Surrogate-model predictions

Calculations on the (Mg_Cd + C_Cd) complex in cadmium telluride with ML-predicted DFT-HSE06 yield a binding energy (positive if they attract) (Fermi level at the valence band's top) of 0.16 eV.
With surrogate DFT-HSE06, we obtain for Re on Hf's site next to Si on Hf's site in HfO2 (space group Pca21) a binding energy (positive if they attract) (Re_Hf(-5) + Si_Hf(-2) → Re_Hf–Si_Hf(-7)) of -0.89 eV.
Calculations on the (N_O + Ca_Mg) complex in magnesia with estimated DFT-HSE06 yield a binding energy (positive if they attract) (between neutral defects) of 0.07 eV.
Calculations on Fe on Hf's site next to N on O's site in HfZrO4 (space group Pc) (an ordered alloy) with ML-estimated DFT-HSE06 (remark: shallow levels aren't counted) yield a transition level above valence band (0/-1) of 2.29 eV.
Calculations on Lu migration by the vacancy mechanism in CoSi2 (space group Fm-3m) (fluorite-type, on Si's site, paired with a vacancy of Si) with ML-DFT-r2SCAN yield a migration barrier of 2.34 eV.
Calculations on Nb migration by the vacancy mechanism in SiC (space group P63mc) (4H, on C's site, paired with a vacancy of C, charge 0) with estimated DFT-HSE06 yield a migration barrier of 5.06 eV.
Calculations on Cr migration by the interstitial mechanism in Ga2O3 (space group C2/m) (β-phase, charge +1) with ML-predicted DFT-HSE06 yield a migration barrier of 0.32 eV.
Calculations on the (P_W + Ga_W) complex in 2H-tungsten disulphide (space group P63/mmc, #194) with surrogate DFT-HSE06 yield a binding energy (positive if they attract) (Fermi level at the valence band's top) of 0.1 eV.
With estimated DFT-HSE06, we obtain for the (Sr_Sn + Ge_Sn) complex in tetragonal rutile stannic oxide (remark: shallow levels aren't counted) a transition level above valence band (+1/0) of 0.46 eV.
Calculations on the (N_i + Be_Si) complex in zircon-type ZrSiO4 with surrogate DFT-HSE06 yield a binding energy (positive if they attract) (Be_Si(-2) + N_i(+2) → Be_Si–N_i(0)) of 3.3 eV.
Calculations on the (Li_i + C_Ga) complex in gallium(III) nitride with surrogate DFT-HSE06 yield a binding energy (positive if they attract) (C_Ga(+1) + Li_i(+1) → C_Ga–Li_i(+2)) of 0.32 eV.
With surrogate DFT-HSE06, we obtain for a hafnium-for-zinc substitution paired with a potassium-for-zinc substitution in sphalerite zinc telluride (remark: shallow levels aren't counted) a transition level above valence band (+1/-1) of 1.76 eV.
With estimated DFT-HSE06, we obtain for the (O_P + Al_In) complex in indium(III) phosphide (remark: shallow levels aren't counted) a transition level below conduction band (0/-1) of 0.05 eV.
Calculations on H diffusing interstitially in rhombohedral lanthanum aluminum oxide (space group R-3c, #167) (q = +1) with estimated DFT-r2SCAN yield a migration barrier of 0.54 eV.
With surrogate DFT-r2SCAN, we obtain for diffusion of the Cl_N-V_N complex in aluminum nitride (q = +1) a migration barrier of 5.07 eV.
Calculations on the (Li_i + S_Si) complex in silicon with surrogate DFT-HSE06 (remark: shallow levels aren't counted) yield a transition level above valence band (+2/+1) of 0.06 eV.
Calculations on As diffusing interstitially in bixbyite indium sesquioxide (space group Ia-3, #206) (q = +1) with estimated DFT-HSE06 yield a migration barrier of 1.15 eV.
With estimated DFT-HSE06, we obtain for the (Zn_Zr + Ca_Zr) complex in monoclinic zirconium oxide (space group P21/c, #14) a binding energy (positive if they attract) (Ca_Zr(-2) + Zn_Zr(-2) → Ca_Zr–Zn_Zr(-4)) of -0.5 eV.
Calculations on As on Sr's site next to a vacancy of Sr in tetragonal SrTiO3 (space group I4/mcm) with ML-DFT-HSE06 (remark: shallow levels aren't counted) yield a transition level above valence band (+3/+1) of 0.54 eV.
With surrogate DFT-r2SCAN, we obtain for C diffusing interstitially in β-silicon nitride (space group P63/m, #176) (q = 0) a migration barrier of 1.11 eV.
Calculations on K on Zn's site next to a vacancy of In in InGaZnO4 (space group P2/m) (an ordered alloy) with ML-estimated DFT-HSE06 yield a binding energy (positive if they attract) (between neutral defects) of 1.91 eV.
With ML-predicted DFT-HSE06, we obtain for the (Sb_Al + F_O) complex in theta-aluminium oxide a binding energy (positive if they attract) (Fermi level at the conduction band's bottom) of 2.13 eV.
With ML-estimated DFT-HSE06, we obtain for a pair made of an interstitial vanadium atom and a substitutional Si impurity at the B site in h-boron nitride a binding energy (positive if they attract) (Si_B(0) + vanadium_i(+1) → Si_B–vanadium_i(+1)) of 1.88 eV.
With ML-predicted DFT-HSE06, we obtain for the (K_i + Nb_In) complex in CuAu-type In0.5Ga0.5As (atomically ordered alloy) a binding energy (positive if they attract) (Nb_In(0) + K_i(+1) → Nb_In–K_i(+1)) of 0.17 eV.